Surrogate-model predictions

cuprite Cu2O, S on O's site next to interstitial H by surrogate HSE06 (remark: shallow levels aren't counted) -> transition level above valence band (0/-1) 1.44 eV
alpha-quartz SiO2 (P3221), C on Si's site next to interstitial Be by surrogate HSE06 -> defect-pair binding energy for C_Si(-2) + Be_i(0) → C_Si–Be_i(-2) 2.77 eV
monoclinic HfO2, nearest-neighbor pair of a Te_O substitution and a Ca atom occupying a Hf site by estimated HSE06 -> charge-conserving binding energy for Ca_Hf(-2) + Te_O(+4) → Ca_Hf–Te_O(+2) 2.99 eV
wurtzite ZnO, complex of sodium at a zinc site and sodium at a zinc site by ML-estimated HSE06 -> defect-pair binding energy for Na_Zn(-1) + Na_Zn(-1) + h⁺ → Na_Zn–Na_Zn(-1) -0.07 eV
In2O3, Al_i in charge state +1, bixbyite by ML-estimated r2SCAN -> activation energy for migration 1.41 eV
monoclinic ZrO2, Se on the O site next to a Cu_i interstitial by ML-HSE06 -> binding energy of the pair in charge state +1 0.53 eV
beta-Si3N4 (P63/m), Ga substituting for Si as a nearest neighbour of substitutional Mg on the Si site by estimated HSE06 -> binding energy in the neutral charge state 0.53 eV
3C-SiC, Be_Si-Fe_i pair by ML-HSE06 -> binding energy (positive if they attract) (Fermi level at mid-gap) 2.67 eV
ZrSiO4 (I41/amd), Cl migration by the vacancy mechanism, zircon-type, on O's site, paired with a vacancy of O, charge +1 by surrogate r2SCAN -> migration enthalpy 4.2 eV
zinc-blende SiGe (F-43m), first-neighbour pair formed by the Mg_Ge substitutional defect and a single Sr atom replacing Si, an ordered alloy by ML-predicted HSE06 -> equilibrium binding energy at the conduction band's bottom -0.21 eV
tetragonal rutile SnO2, S at a site normally held by O next to the Y-on-Sn substitution by surrogate HSE06 -> binding energy, neutral complex from neutral partners 1.05 eV
sapphire (Al2O3), nearest-neighbor pair of S replacing an O atom and a S_O substitution by ML-predicted HSE06 -> binding energy (positive if they attract) (S_O(0) + S_O(0) → S_O–S_O(0)) 0.23 eV
ZB InP, Si on the In site next to substitutional Y on the In sublattice by ML-predicted HSE06 -> binding energy evaluated at mid-gap 0.07 eV
BeO, As_int [+3], wurtzite by ML-r2SCAN -> energy barrier for diffusion (excluding formation) 2.06 eV
α-SnO (P4/nmm), Al at a Sn site next to interstitial C by ML-predicted HSE06 -> Fermi-level-dependent binding energy at mid-gap 1.39 eV
InGaZnO4 (P2/m), As_O-Sn_Ga pair, an ordered alloy by surrogate HSE06 (remark: shallow levels aren't counted) -> +4/+3 thermodynamic level (from VBM) 0.56 eV